formula  space group  case  functional  remark  result
Bi12Na2Se14Ti7  P1  -  ML-r2SCAN  -  predicted bandgap 0.00 eV
Hf2S6Se15Sn5Sr12  I4  Sn monovacancy, under the most favorable growth conditions for the defect  ML-r²SCAN+rVV10 with HSE06 band edges  further charges may be stable  defect formation energy E^f for a mid-gap Fermi level 0.06 eV
As2F8O  C2/c  -  ML-r²SCAN+U+rVV10  -  incompressibility 15.4 GPa
In0.25Ga0.75As0.75Sb0.25/HgCdS (Hg content 56.25%) heterojunction, coherently strained to (001)-oriented In0.5Al0.5As  -  -  ML-HSE06 + SOC  this method failed a lab check  barrier height for electrons going from In0.25Ga0.75As0.75Sb0.25 to Hg0.5625Cd0.4375S -0.60 eV
La2Cu2Sn  Cmmm  -  ML-r2SCAN  -  plasma frequency ωp 3.77 eV
Co4GeNi5  C2/m  (110) slab  ML-r2SCAN  -  work function 4.60 eV
YO1.29N0.14/GaN heterojunction  -  -  ML-r²SCAN with hybrid band edges  a learned potential made the glass; this method failed a lab check  conduction band offset (Y1O1.29N0.14 relative to GaN) 1.22 eV
GaAs (110)/Cu2CdSiTe4 (110) interface  -  -  ML-r²SCAN+rVV10  this method failed a lab check  work of separation per unit area 0.57 J m⁻²